Machine-learning estimates (not calculations).

InPS4 (space group I-4), fluorine-on-sulfur substitution / ML-r2SCAN with HSE06 band edges (remark: further charges may be stable) / ε(0/+) − Ev 1.7 eV
Y(NO3)3 (space group P2_1/c), interstitial hydrogen atom / ML-r2SCAN+rVV10 with HSE06 band edges (remark: further charges may be stable) / ε(0/+) − Ev 2.7 eV
P4ON6 (space group Pnnm), cobalt-on-oxygen substitution / ML-DD-RSH-CAM (remark: further charges may be stable) / ε(0/+) − Ev 1.8 eV
Ag7InAl8S16 (space group I-4), fluorine-on-sulfur substitution / ML-DD-RSH-CAM (remark: further charges may be stable) / ε(0/+) − Ev 1.7 eV
MgCd2Te2S (space group C2/c), chlorine-on-sulfur substitution / ML-DFT-HSE06 (remark: further charges may be stable) / ε(0/+) − Ev 2.0 eV
In2SnO5 (space group Cmcm), Sn vacancy / ML-DD-RSH-CAM (remark: further charges may be stable) / ε(0/+) − Ev 2.2 eV
HgCdTe2 (space group P-4m2), lanthanum-on-mercury substitution / ML-DD-RSH-CAM (remark: further charges may be stable) / ε(0/+) − Ev 0.9 eV
MgCrO4 (space group Cmcm), aluminum-on-magnesium substitution / ML-r2SCAN with HSE06 band edges (remark: further charges may be stable) / ε(0/+) − Ev 2.7 eV
BaS3 (space group P-42_1m), phosphorus-on-sulfur substitution / ML-r2SCAN+rVV10 with HSE06 band edges (remark: further charges may be stable) / ε(0/+) − Ev 0.5 eV
ZnRh2O4 (space group Fd-3m), Cl on O's site / ML-DFT-HSE06 (remark: further charges may be stable) / ε(0/+) − Ev 2.3 eV
BaZn2O3 (space group Immm), Sm on Zn's site / ML-DD-RSH-CAM (remark: further charges may be stable; 4f levels left out) / ε(0/+) − Ev 4.3 eV
Sr5Al2Sb6 (space group Pnma), antimony vacancy defect / ML-DD-RSH-CAM (remark: further charges may be stable) / ε(0/+) − Ev 0.6 eV